Surrogate-model predictions

[ML-estimated r²SCAN+rVV10] Co (10-10) [P63/mmc] grown on Ba2ZnBi2 (010) [Ibam] (remark: this method failed a lab check: work of separation): work of separation = 1.4 J/m²
[ML-estimated r²SCAN+rVV10] BaF2 (110) [Fm-3m] grown on Ba2CaWO6 (112) [I4/m]: work of separation = 1 J/m²
[ML-estimated r²SCAN+rVV10] SrMg (110) [Pm-3m] grown on CoGa3 (001) [P42/mnm]: work of separation = 2.1 J/m²
[ML-estimated r²SCAN+rVV10] I4/mmm MoSi2(001) on Pm-3m KZnF3(100) (remark: this method failed a lab check: work of separation): work of separation = 1.1 J/m²
[ML-estimated r²SCAN+rVV10] Cu6Sn5 (001) [C2/c] grown on SrTiO3 (100) [Pm-3m] (remark: this method failed a lab check: work of separation): work of separation = 0.9 J/m²
[ML-estimated r²SCAN+rVV10] Rh (001)/MgTiO3 (10−14) (ilmenite type) (remark: this method failed a lab check: a work of adhesion's change between two substrates): work of separation = 1.3 J/m²
[ML-estimated r²SCAN+rVV10] Li2S (111) [Fm-3m] grown on CdS (111)B [F-43m]: work of separation = 0.9 J/m²
[ML-estimated r²SCAN+rVV10] K (110)/Na2O (111) (antifluorite type) (remark: this method failed a lab check: a work of adhesion's change between two substrates): work of separation = 0.2 J/m²
[ML-estimated r²SCAN+rVV10] NbRu (101) [P4/mmm] grown on GeS (100) [Pnma] (remark: this method failed a lab check: work of separation): work of separation = 2.1 J/m²
[ML-estimated r²SCAN+rVV10] LaPd3 (110) [Pm-3m] grown on PdHg (110) [P4/mmm]: work of separation = 2.5 J/m²
[ML-estimated r²SCAN+rVV10] RbErO2 (10-14) [R-3m] grown on RbBr (110) [Fm-3m]: work of separation = 0.3 J/m²
[ML-estimated r²SCAN+rVV10] KMgH3 (100) [Pm-3m] grown on Sr2Ta2O7 (010) [Cmcm]: work of separation = 0.4 J/m²
[ML-estimated r²SCAN+rVV10] NiAl (110)/TiSi (001) (FeB type) (remark: this method has passed no lab check, and failed one on pairs that react): work of separation = 2.8 J/m²
[ML-estimated r²SCAN+rVV10] SrAl4O7 (100) [C2/c] grown on BaCO3 (100) [Pnma]: work of separation = 0.8 J/m²
[ML-estimated r²SCAN+rVV10] P4/mmm BaNb7O9(001) on Fd-3m MgRh2O4(100) (remark: this method failed a lab check: work of separation): work of separation = 2.7 J/m²
[ML-estimated r²SCAN+rVV10] TbMg (100) [Pm-3m] grown on HoTl (110) [Pm-3m]: work of separation = 2.3 J/m²